amorphous B0.67Mg0.29Si0.04O1.375 | ML-r2SCAN+rVV10 (remark: a learned potential made the glass) | modulus of elasticity in tension: 61 GPa
amorphous Co0.83Zr0.08P0.09 | ML-r2SCAN (remark: a learned potential made the glass; the modulus is about 15% above a fully relaxed glass's) | modulus of elasticity in tension: 152 GPa
amorphous Ge36As23Sb9Se32 | ML-r2SCAN+rVV10 (remark: a learned potential made the glass) | modulus of elasticity in tension: 34 GPa
amorphous Sr0.6Pb0.4O | ML-r2SCAN+rVV10 (remark: a learned potential made the glass) | modulus of elasticity in tension: 38 GPa
amorphous Sn0.69Al0.16Se0.15 | ML-r2SCAN+rVV10 (remark: a learned potential made the glass) | modulus of elasticity in tension: 49 GPa
amorphous Hf62Ni28Ge10 oxide | ML-r2SCAN+rVV10 (remark: a learned potential made the glass) | modulus of elasticity in tension: 133 GPa
amorphous Hf0.94B0.06O1.97 | ML-r2SCAN+rVV10 (remark: a learned potential made the glass) | modulus of elasticity in tension: 148 GPa
amorphous Si–B–C (11 at.% Si, 13 at.% B and 76 at.% C, mass density 2.917 g cm⁻³) | ML-r2SCAN+rVV10 (remark: a learned potential made the glass) | modulus of elasticity in tension: 437 GPa